# Predictions of a model fitted to DFT

[ML-HSE06] germanium-tellurium-selenium glass (33 at.% Ge, 42 at.% Te and 25 at.% Se) (remark: a learned potential made the glass): predicted band gap excluding tail states = 1.47 eV
[ML-HSE06] antimony-tellurium-sulfur glass (33 at.% Sb, 52 at.% Te and 15 at.% S) (remark: a learned potential made the glass): predicted band gap excluding tail states = 1.30 eV
[ML-r²SCAN+D3] germanium-silicon-arsenic-tellurium glass (24 at.% Ge, 18 at.% Si, 27 at.% As and 31 at.% Te) (remark: a learned potential made the glass): predicted band gap excluding tail states = 1.16 eV
[ML-HSE06] germanium-silicon-tellurium-selenium glass (14 at.% Ge, 20 at.% Si, 40 at.% Te and 26 at.% Se) (remark: a learned potential made the glass): predicted band gap excluding tail states = 1.78 eV
[ML-r²SCAN+D3] amorphous Ge40Se51S9 (remark: a learned potential made the glass): predicted band gap excluding tail states = 1.65 eV
[ML-r²SCAN] amorphous Si78Al18Ti4 oxynitride with 30% N (remark: a learned potential made the glass): predicted electronic gap counting tail states = 2.43 eV
[ML-HSE06] Si23.2Al16.8O37.2N22.8 glass (remark: a learned potential made the glass): predicted electronic gap counting tail states = 4.45 eV
[ML-r²SCAN+D3] germanium-silicon-sulfur glass (25 at.% Ge, 26 at.% Si and 49 at.% S) (remark: a learned potential made the glass): predicted band gap excluding tail states = 1.89 eV
[ML-HSE06] germanium-silicon-selenium-sulfur glass (5 at.% Ge, 15 at.% Si, 69 at.% Se and 11 at.% S) (remark: a learned potential made the glass): predicted band gap excluding tail states = 2.55 eV
[ML-HSE06] amorphous Sr40Ga38Mg16La6 oxide (remark: a learned potential made the glass): predicted electronic gap counting tail states = 4.38 eV
[ML-HSE06] amorphous Al97Ta3 oxynitride with 25% N (remark: a learned potential made the glass): predicted electronic gap counting tail states = 4.07 eV
[ML-r²SCAN+D3] germanium-sulfur glass (14 at.% Ge and 86 at.% S) (remark: a learned potential made the glass): predicted band gap excluding tail states = 2.47 eV
[ML-HSE06] germanium-antimony-sulfur glass (24 at.% Ge, 25 at.% Sb and 51 at.% S) (remark: a learned potential made the glass): predicted band gap excluding tail states = 2.02 eV
[ML-r²SCAN+D3] germanium-selenium-sulfur glass (43 at.% Ge, 44 at.% Se and 13 at.% S) (remark: a learned potential made the glass): predicted band gap excluding tail states = 1.66 eV
[ML-HSE06] Si24.3Mg17.6O41.8N16.3 glass (remark: a learned potential made the glass): predicted electronic gap counting tail states = 4.30 eV
[ML-r²SCAN+D3] antimony-tellurium-selenium-sulfur glass (33 at.% Sb, 28 at.% Te, 31 at.% Se and 8 at.% S) (remark: a learned potential made the glass): predicted band gap excluding tail states = 1.12 eV
[ML-r²SCAN] Si27Sr11Mg2.9O41.4N17.7 glass (remark: a learned potential made the glass): predicted electronic gap counting tail states = 3.39 eV
[ML-HSE06] Si12.6Ta9.5Mg6.7Sc6.3O65 glass (remark: a learned potential made the glass): predicted electronic gap counting tail states = 5.18 eV
[ML-r²SCAN] La20.2Si9.9Ti6.6O63.3 glass (remark: a learned potential made the glass): predicted electronic gap counting tail states = 3.74 eV
[ML-r²SCAN+D3] gallium-germanium-tellurium-sulfur glass (13 at.% Ga, 16 at.% Ge, 11 at.% Te and 60 at.% S) (remark: a learned potential made the glass): predicted band gap excluding tail states = 1.66 eV
[ML-HSE06] Al25.9Si14.6O42.2N17.2 glass (remark: a learned potential made the glass): predicted electronic gap counting tail states = 4.32 eV
[ML-HSE06] Al31.5Y3.5Si3.1Sc1.2O60.6 glass (remark: a learned potential made the glass): predicted electronic gap counting tail states = 5.35 eV
[ML-HSE06] gallium-silicon-tellurium-sulfur glass (63 at.% Ga, 10 at.% Si, 18 at.% Te and 9 at.% S) (remark: a learned potential made the glass): predicted band gap excluding tail states = 1.74 eV
[ML-HSE06] indium-silicon-arsenic-tellurium-selenium glass (19 at.% In, 8 at.% Si, 15 at.% As, 50 at.% Te and 8 at.% Se) (remark: a learned potential made the glass): predicted band gap excluding tail states = 1.64 eV
[ML-HSE06] amorphous Ga32Ge19S49 (remark: a learned potential made the glass): predicted band gap excluding tail states = 2.38 eV
[ML-HSE06] germanium-arsenic-tellurium glass (6 at.% Ge, 50 at.% As and 44 at.% Te) (remark: a learned potential made the glass): predicted band gap excluding tail states = 1.41 eV
[ML-HSE06] La20.2Al18.5Ti4.3O38.3N18.8 glass (remark: a learned potential made the glass): predicted electronic gap counting tail states = 3.59 eV
[ML-r²SCAN] Al22.1La13.6Ta3.1O61.2 glass (remark: a learned potential made the glass): predicted electronic gap counting tail states = 4.16 eV
[ML-HSE06] Ge20.4Y18.8O44.4N16.4 glass (remark: a learned potential made the glass): predicted electronic gap counting tail states = 3.89 eV
[ML-r²SCAN+D3] germanium-arsenic-tellurium glass (9 at.% Ge, 14 at.% As and 77 at.% Te) (remark: a learned potential made the glass): predicted band gap excluding tail states = 0.94 eV
[ML-HSE06] amorphous Ge47Sb10Si14Se29 (remark: a learned potential made the glass): predicted band gap excluding tail states = 1.57 eV
[ML-HSE06] Si20.2Al9.9Sc9.5O42.3N18.1 glass (remark: a learned potential made the glass): predicted electronic gap counting tail states = 4.27 eV